cubic Ag(111)/hexagonal GaN(10-10)
functional: ML-r2SCAN+rVV10 with HSE06 band edges
remark: this method failed a lab check
electron barrier: 1.4 eV

Fe5Ga3Ge2 in P4/mmm, No. 123, (113)-oriented surface
functional: ML-r2SCAN
surface energy: 1.2 J/m²

Ca2BiSbO6 in Pc, at 300 K
functional: ML-r2SCAN
isotopically pure lattice thermal conductivity: 2.1 W/(m K)

LiCuAl2S4 in P21, No. 4
functional: ML-r2SCAN
bulk modulus: 63 GPa

C13H11F3O7 in P21, No. 4
functional: ML-HSE06
predicted band gap: 5.1 eV

BaCa5O6 in C2/m, interstitial Ca, in the growth that favours it most
functional: ML-r2SCAN with HSE06 band edges
remark: further charges may be stable
formation energy with Fermi level in mid gap: 2.6 eV

junction between β-AlGa0.75In0.25O3 and β-Ga0.5Al1.5O3, strained to β-Al0.25Ga1.75O3 (010)
functional: an ML model of a dielectric-dependent hybrid + spin-orbit coupling
remark: this method failed a lab check
hole barrier from the first layer into the second: 0.1 eV

non-crystalline B2O3–GeO2 (41.8 mol% B2O3, 58.2 mol% GeO2)
functional: ML-r2SCAN+rVV10
remark: a learned potential made the glass
density: 2.7 g/cm³

samarium orthoaluminate (SmAlO3) in R-3c, No. 167
functional: ML-r2SCAN
remark: without LO-TO splitting
highest zone-center phonon: 780 cm⁻¹

Ba2RhGa2 in C2/m, No. 12
functional: ML-r2SCAN
shear modulus: 13 GPa

amorphous SiO2/HfO2 with an oxide layer of 50% Sr and 50% Mg
functional: ML-r2SCAN
remark: a learned potential made the glass; this method failed a lab check; the HfO2 is largely crystalline
threshold shift: -0.83 V

amorphous Zn54Ni46 oxide
functional: ML-r2SCAN
remark: a learned potential made the glass
static dielectric constant: 13

La2Zr2SiO9 in C2/m, No. 12, Al incorporated on the La sublattice
functional: ML-HSE06
remark: further charges may be stable
transition level above valence band (0/-1): 4.9 eV

Nb3Pd/amorphous Al2O3 stack
functional: ML-r2SCAN
remark: a learned potential made the glass; this method failed a lab check
effective work function: 4.0 eV

ZrNb2Ga2 in P4/mbm
functional: ML-r2SCAN
bulk modulus: 158 GPa

oxygen (O) in P3121, No. 152, interstitial O
functional: ML-HSE06
remark: further charges may be stable
transition level above valence band (0/-1): 3.1 eV

Hf6Nb3Te10Se6 in P4/mmm, No. 123, Se vacancy diffusion, path: the easiest
functional: ML-r2SCAN on a learned potential's paths
migration barrier: 2.1 eV

junction between Ba0.5Sr0.5Hf0.25Sn0.75O3 and KSb0.75Ta0.25O3, strained to KTaO3 (001)
functional: an ML model of a dielectric-dependent hybrid + spin-orbit coupling
remark: this method failed a lab check
electron barrier from the first layer into the second: -2.3 eV

Na2CaSnF8 in I-4m2, No. 119, neutral vacancy on the Sn sublattice, Sn-rich
functional: ML-r2SCAN+U
formation energy: 14.6 eV

Ca3AgZn in P21/m, No. 11
functional: ML-PBEsol
shear modulus: 12 GPa

TaSc2 in I4/mmm, No. 139
functional: ML-r2SCAN
phonon-limited resistivity at 300 K: 71 μΩ cm

BaThSb2 in R-3m, (0001) surface
functional: ML-r2SCAN+rVV10
ionization energy: 1.9 eV

LiAgSc2O4 in P-3m1, No. 164
functional: ML-r2SCAN
mean lattice thermal conductivity with one isotope of each element at 300 K by the Boltzmann equation in r2SCAN: 9 W/(m K)

Ra2ZnTeO6 in C2/m, No. 12
functional: ML-r2SCANh
static dielectric constant: 18